Estimated by a model fitted to DFT

- Fm-3m Na₂Te(110) on a Fm-3m Cs₂SnCl₆(110) substrate: ML-estimated r2SCAN+rVV10 work of interfacial separation 0.2 J/m²
- Pm-3n V₃Si(100) on an I4₁/a CaWO₄(101) substrate: ML-estimated r2SCAN+rVV10 (remark: this method failed a lab check: work of separation) work of interfacial separation 1.3 J/m²
- I4/mcm Hf₂Si(211) on a Pm-3m YMg(100) substrate: ML-estimated r2SCAN+rVV10 work of interfacial separation 2.5 J/m²
- Im-3m Ta(100) on a F-43m DyNiSb(100) substrate: ML-estimated r2SCAN+rVV10 (remark: this method failed a lab check: work of separation) work of interfacial separation 3.1 J/m²
- P4/mmm TiAlN₂(001) [rock salt (100)] on a P6/mmm LaZn₅(0001) substrate: ML-estimated r2SCAN+rVV10 work of interfacial separation 1.9 J/m²
- P2₁/c MoO₂(100) on a Fm-3m Ni(111) substrate: ML-estimated r2SCAN+rVV10 work of interfacial separation 2 J/m²
- Pnma ZrPtGe(001) on F-43m InSb(100): ML-estimated r2SCAN+rVV10 (remark: this method failed a lab check: work of separation) work of interfacial separation 2 J/m²
- Pm-3m BaSnO3(100) on I-42m Cu2CdSiTe4(001): ML-estimated r2SCAN+rVV10 work of interfacial separation 1 J/m²
- Fm-3m GeTe(110) on a Pnma PrScO₃(001) substrate: ML-estimated r2SCAN+rVV10 work of interfacial separation 1 J/m²
- Fm-3m TiN(100) on Pbcn FeAl3Si2(001): ML-estimated r2SCAN+rVV10 work of interfacial separation 2.1 J/m²
- Im-3m K(100) on a Pa-3 FeS₂(100) substrate: ML-estimated r2SCAN+rVV10 (remark: this method failed a lab check: work of separation) work of interfacial separation 1 J/m²
- P6₃/mmc GaSe(0001) on a P4₂/mnm SnO₂(100) substrate: ML-estimated r2SCAN+rVV10 work of interfacial separation 0.3 J/m²
- C2/m BaBiO₃(111) on a R-3m RbTbSe₂(10-14) substrate: ML-estimated r2SCAN+rVV10 work of interfacial separation 0.9 J/m²
- P4/mmm FePt(001) on Pnma ThS2(100): ML-estimated r2SCAN+rVV10 (remark: this method failed a lab check: work of separation) work of interfacial separation 2.7 J/m²
- I41md TaAs(103) on P63/mmc Ti(10-11): ML-estimated r2SCAN+rVV10 work of interfacial separation 4 J/m²
- Pt₃Sn(111)/Ta₂O₅(110) interface: ML-estimated r2SCAN+rVV10 (remark: this method failed a lab check: a work of adhesion's change between two substrates) work of separation (WoS) 1 J/m²